Output of a DFT surrogate for real and hypothetical materials

| Formula | Space group | System | Functional | Remark | Result |
|---|---|---|---|---|---|
| AgMg(110) on ThO₂(110) (fluorite type) | - | - | ML-r²SCAN+rVV10 | this method failed a lab check | work of interfacial separation per unit area 1.09 J m⁻² |
| Sb–Te–S glass (46 at.% Sb, 20 at.% Te and 34 at.% S) | - | - | ML-r²SCAN+rVV10 | a learned potential made the glass | formation energy relative to the pure elements -0.09 eV atom⁻¹ |
| Hf₀.₅₁Zr₀.₂₅Ge₀.₁₈La₀.₀₆Ox glass | - | - | ML-r²SCAN | a learned potential made the glass | zero-frequency dielectric constant 18.2 |
| LaSi12O19 | P63mc | - | ML-HSE | - | estimated VBM–CBM gap 2.82 eV |
| GeSb2S4 | R-3m | neutral S vacancy, S-rich | ML-HSE06+D3 | - | formation enthalpy 1.38 eV |
| Ti3NbN2 | R-3m | Ti migration by the vacancy mechanism, path: the easiest | ML-r²SCAN on a learned potential's paths | - | diffusion barrier 2.36 eV |
| NaBe₃O₂N₂ | No. 166 | (0001) slab | ML-GGA-PBEsol | - | electron work function 2.60 eV |
| interface of Al₀.₁₈₇₅In₀.₈₁₂₅As with Al₀.₅Ga₀.₅As₀.₂₅Sb₀.₇₅ (substrate: InAs(001)) | - | - | ML-HSE06 with spin–orbit coupling | this method failed a lab check | valence band offset of In₀.₈₁₂₅Al₀.₁₈₇₅As with respect to Al₀.₅Ga₀.₅As₀.₂₅Sb₀.₇₅ -0.37 eV |
| Sb₆O₁₃ | No. 8 | - | ML-r²SCAN+rVV10 | - | me* 0.85 m₀ |
| VFe₂Ga₂ | No. 164 | (0001) slab | ML-RPBE | - | DFT (RPBE) adsorption energy for H* -0.26 eV |
| interface of SrTiO₃ with SrSnO₃ (substrate: KTaO₃(001)) | - | - | an ML model of a dielectric-dependent hybrid with spin–orbit coupling | this method failed a lab check | valence band offset of SrTiO₃ with respect to SrSnO₃ 1.02 eV |
| Na₃Li(CN₂)₂ | No. 148 | - | ML-HSE | - | estimated VBM–CBM gap 4.74 eV |
| Ge–a-Si₀.₉Ta₀.₁O₁.₂₅P₀.₅₃ interface | - | - | ML-r²SCAN with hybrid band edges | a learned potential made the glass; this method failed a lab check | electron tunneling barrier 3.22 eV |
| Ga3Zn on amorphous SiO2 | - | - | ML-r²SCAN | a learned potential made the glass | work of separation W_sep without relaxation 0.19 J m⁻² |
| Mn4V7Mo4WO32 | P-42m | - | ML-r²SCAN+U | - | shear modulus 64 GPa |
| Ge–Sb–Se–S glass (22 at.% Ge, 8 at.% Sb, 31 at.% Se and 39 at.% S) | - | - | ML-r²SCAN+D3 | a learned potential made the glass | energy of formation (E_form) -0.19 eV atom⁻¹ |
| TiRhP | No. 74 | - | ML-r²SCAN | - | Drude plasma energy ħΩ_p 2.15 eV |
| a-SiO₂/a-HfO₂ interface with P–Po oxide interlayer (cation ratio 75:25) | - | - | ML-r²SCAN | a learned potential made the glass; this method failed a lab check; the HfO2 is largely crystalline | threshold voltage shift ΔVth -1.000 V |
| interface of GaP₀.₃₇₅As₀.₆₂₅ with GaP₀.₅₆₂₅As₀.₄₃₇₅ (substrate: In₀.₈₇₅Al₀.₁₂₅P(110)) | - | - | ML-HSE06 with spin–orbit coupling | this method failed a lab check | valence band offset of GaAs₀.₆₂₅P₀.₃₇₅ with respect to GaAs₀.₄₃₇₅P₀.₅₆₂₅ 0.05 eV |
| Tb2Gd4Si2Ni8Sn | I4/mmm | (110) surface | ML-r²SCAN | - | electron work function 3.29 eV |
| Sc4CoPt2P | I4/mcm | (112) surface | ML-r²SCAN | - | surface energy 1.42 J m⁻² |
| interface of BaTi₀.₇₅Hf₀.₂₅O₃ with SrSnO₃ (substrate: PrScO₃(001)) | - | - | an ML model of a dielectric-dependent hybrid with spin–orbit coupling | this method failed a lab check | conduction band offset of SrSnO₃ with respect to BaHf₀.₂₅Ti₀.₇₅O₃ 0.20 eV |
| Ni₂GaAlS₅ | No. 186 | - | ML-r²SCAN | - | bulk modulus B 72 GPa |
| MgOsO₃ | No. 140 | O vacancy hopping, path: the easiest | ML-r²SCAN on a learned potential's paths | - | diffusion barrier 1.64 eV |